Surrogate-model predictions

estimated r2SCAN+rVV10 run on YB2(10-10) [P6/mmm]/HfSi2(021) [Cmcm] interface finished: work of separation W_sep = 3.64 J/m²
estimated r2SCAN+rVV10 run on Co2MnSi(110) [Fm-3m]/Nb5B6(010) [Cmmm] interface finished: work of separation W_sep = 4.39 J/m²
estimated r2SCAN+rVV10 run on BeSiN2(010) [Pna21]/B6O(10-11) [R-3m] interface finished: work of separation W_sep = 2.78 J/m²
estimated r2SCAN+rVV10 run on AuZn(100) [Pm-3m]/Ta2N(0001) [P-31m] interface finished: work of separation W_sep = 3.77 J/m²
estimated r2SCAN+rVV10 run on Nb5Si3(101) [I4/mcm]/CdP2(100) [Pna21] interface (remark: this method failed a lab check: work of separation) finished: work of separation W_sep = 2.19 J/m²
estimated r2SCAN+rVV10 run on ScPt3(100) [Pm-3m]/ThN(100) [Fm-3m] interface finished: work of separation W_sep = 3.49 J/m²